Surrogate-model predictions

{"formula": "F-43m AlP(100) on P-3m1 La2O2S(01-11)", "xc": "ML-r²SCAN+rVV10", "work of separation [J/m²]": 1.2}
{"formula": "I41/a CaWO4 (101) with a P6222 NbGe2 (10-10) overlayer", "xc": "ML-r²SCAN+rVV10", "remark": "this method failed a lab check: work of separation", "work of separation [J/m²]": 1}
{"formula": "Pm-3m ScAl3 (110) with a P42/mnm IrO2 (110) overlayer", "xc": "ML-r²SCAN+rVV10", "work of separation [J/m²]": 4}
{"formula": "Pa-3 SrN2O6 (110) with a P21/c SrNb2O6 (010) overlayer", "xc": "ML-r²SCAN+rVV10", "work of separation [J/m²]": 0.8}
{"formula": "P6/mmm LaCu2(0001) on P6/mmm HfB2(10-11)", "xc": "ML-r²SCAN+rVV10", "work of separation [J/m²]": 3.2}
{"formula": "P42/mnm V8N (100) with a Pbcn FeAl3Si2 (001) overlayer", "xc": "ML-r²SCAN+rVV10", "work of separation [J/m²]": 4.2}
{"formula": "Cmcm ZrSi2(001) on Fm-3m SrO(100)", "xc": "ML-r²SCAN+rVV10", "remark": "this method failed a lab check: work of separation", "work of separation [J/m²]": 1.2}
{"formula": "I4/mmm Nd2O2Te (103) with an I4/mcm Ta2Ni (110) overlayer", "xc": "ML-r²SCAN+rVV10", "remark": "this method failed a lab check: work of separation", "work of separation [J/m²]": 2.1}
{"formula": "Pm-3m ThRh3 (100) with a P63/mmc Mo2GaC (0001) overlayer", "xc": "ML-r²SCAN+rVV10", "work of separation [J/m²]": 5.3}
{"formula": "Fm-3m Ac(111) on Pm-3m SrTl(110)", "xc": "ML-r²SCAN+rVV10", "work of separation [J/m²]": 1.3}
{"formula": "P41212 SiO2 (100) with an I41md NbAs (001) overlayer", "xc": "ML-r²SCAN+rVV10", "remark": "this method failed a lab check: work of separation", "work of separation [J/m²]": 3.3}
{"formula": "Fm-3m LiBr(110) on Pnma LaCrO3(100)", "xc": "ML-r²SCAN+rVV10", "work of separation [J/m²]": 1.3}